At the ML-HSE06 level, SnRu2Se4 [C2/m] shows a predicted E_gap of 0.0 eV. According to ML-HSE06, Ra2Zr12TaInO29 [P-1] has a predicted E_gap of 2.9 eV. At the ML-DD-r²SCANH with spin-orbit coupling level, BaZr4O9 [Pmmn] shows a predicted E_gap of 6.1 eV. According to ML-HSE06, CeIr3Fe2 [P6/mmm] has a predicted E_gap of 0.0 eV. At the ML-HSE06 level, Ge(SeO4)2 [P-3] shows a predicted E_gap of 4.4 eV. According to ML-HSE06, YCuCo [P-6m2] has a predicted E_gap of 0.0 eV. At the ML-HSE06 level, Ba2CaAl14Sb19 [C2/m] shows a predicted E_gap of 0.0 eV. According to ML-HSE06, Ba5PbS6 [C2/m] has a predicted E_gap of 3.2 eV. According to ML-HSE06, Ac2MgTiO6 [C2/m] has a predicted E_gap of 4.8 eV. According to ML-HSE06, CrTiWO6 [P42nm] has a predicted E_gap of 1.4 eV. According to ML-HSE06, CaBiZnSbO6 [P2_1] has a predicted E_gap of 4.2 eV. According to ML-HSE06, CaGaAlSnAs4 [Pc] has a predicted E_gap of 1.2 eV. At the ML-HSE06 level, NaSrBiO4 [Pnma] shows a predicted E_gap of 2.7 eV. At the ML-GW (G0W0@r²SCAN) level, CsBePaS4 [P2_1/m] shows a predicted E_gap of 2.6 eV. According to ML-HSE06, Lu10NbBi15O40 [Cmcm] has a predicted E_gap of 3.1 eV. According to ML-DD-r²SCANH with spin-orbit coupling, ordered ZrSi0.5Sn0.5O4 [P-1] has a predicted E_gap of 6.1 eV.